{"formula": "Ru₆Zr₁₅HfY₂N₃", "sg": "Pmmn", "xc": "ML-r2SCAN", "estimated bandgap [eV]": 0.0}
{"formula": "amorphous Sb71Sr29 oxynitride with 36% N", "xc": "ML-r2SCAN", "remark": "a learned potential made the glass", "energy of formation (E_form) [eV per atom]": -1.5}
{"formula": "Co₄P₃S", "sg": "Pm", "xc": "ML-r2SCAN+rVV10", "shear modulus [GPa]": 104}
{"formula": "AlAs₁₋ₓPₓ (x = 0.75)/gallium arsenide interface, (001) orientation, at the in-plane lattice constant of In₀.₄₃₇₅Ga₀.₅₆₂₅As", "xc": "ML-HSE06 + spin-orbit coupling", "remark": "this method failed a lab check", "valence-band edge of the first layer above that of the second layer [eV]": -0.7}
{"formula": "Ta₂Ti₂O₉", "sg": "C2/m", "case": "temperature: 300", "xc": "ML-r2SCAN", "directionally averaged lattice thermal conductivity κl at 300 K for a monoisotopic composition (Peierls–Boltzmann equation, r2SCAN) [W/(m K)]": 6}
{"formula": "Y2Se3Ge", "sg": "P-6m2", "xc": "ML-r2SCAN", "bulk modulus [GPa]": 58}
{"formula": "SnBi₃Ag₃S₈(101̄4) surface", "sg": "R3̄m", "xc": "ML-r2SCAN", "ionization potential [eV]": 4.9}
{"formula": "a-B₀.₄Si₀.₃₆Ti₀.₂₄O₁.₈", "xc": "ML-r2SCAN with HSE06's shift", "remark": "a learned potential made the glass; this method failed a lab check", "estimated Tauc band gap [eV]": 4.8}
{"formula": "Na2NiSe2", "sg": "Cmc21", "xc": "ML-r2SCANh", "estimated bandgap [eV]": 1.7}
{"formula": "La₆Si₄Ag₂Ru₃Rh", "sg": "P6̄m2", "xc": "ML-r2SCAN", "estimated bandgap [eV]": 0.0}
{"formula": "Ag3In5", "sg": "P6222", "case": "(20-23) surface", "xc": "ML-RPBE", "adsorption energy of atomic hydrogen at the GGA-RPBE level [eV]": 0.5}
{"formula": "cubic ScPt₃(100) on top of rhombohedral alumina(0001), coincidence cell 2", "xc": "ML-r2SCAN+rVV10 with HSE06 band edges", "remark": "this method failed a lab check", "electron barrier height [eV]": 4.4}
{"formula": "β-Mg₂Si(111) grown on orthorhombic SrGd₂O₄(100)", "xc": "ML-r2SCAN+rVV10 with HSE06 band edges", "remark": "4f levels left out", "valence-band edge of the film above that of the substrate [eV]": 3.5}
{"formula": "amorphous W58Al42 oxide", "xc": "ML-r2SCAN+rVV10", "remark": "a learned potential made the glass", "formation energy relative to the pure elements [eV per atom]": -2.5}
{"formula": "amorphous Mo₀.₇₁Zn₀.₂₉ alloy", "xc": "ML-r2SCAN", "remark": "a learned potential made the glass; the modulus is about 15% above a fully relaxed glass's", "modulus of elasticity [GPa]": 152}
{"formula": "PbBi₈Ni₃O₁₆", "sg": "I4₁cd", "xc": "ML-r2SCAN and HSE06", "high-frequency dielectric constant": 5.7}
{"formula": "antiperovskite Sr₃GeO", "sg": "Pnma", "case": "Tm at the Sr position", "xc": "ML-r2SCAN+rVV10 with HSE06 band edges", "remark": "further charges may be stable; 4f levels left out", "E(1+/0) - E_VBM [eV]": 0.7}
{"formula": "Ir₂Sr(112̄) surface", "sg": "Pm", "xc": "ML-r2SCAN", "ΔE_ads(NH₃) at the r²SCAN level [eV]": -1.1}
{"formula": "Tl2VF4", "sg": "Pbam", "xc": "ML-r2SCAN+U", "remark": "without LO-TO splitting", "highest phonon wavenumber at q = 0 (without LO–TO splitting) [1/cm]": 426}
{"formula": "BiSc2IO8", "sg": "Cmmm", "xc": "ML-r2SCAN", "me* [m₀]": 0.7}
{"formula": "barium gallate", "sg": "Ama2", "xc": "ML-HSE06", "high-frequency dielectric constant": 3.1}
{"formula": "Sc₉Na₂Te₄S₈", "sg": "Fmmm", "xc": "ML-r2SCAN", "formation enthalpy [eV per atom]": -1.8}
{"formula": "ZnIn3FeMo2O12", "sg": "P1", "xc": "ML-GW (G₀W₀@r2SCAN)", "estimated bandgap [eV]": 1.1}
{"formula": "ZrRuSi/silicon(100) stack, with interfacial Hf", "xc": "ML-r2SCAN with HSE06 band edges", "remark": "this method failed a lab check", "electron barrier height [eV]": 0.3}